Learned estimates of DFT results for materials that may not exist

[ML-r2SCAN] Ba3InAlGe2 (Imm2): intraband plasma frequency = 2.03 eV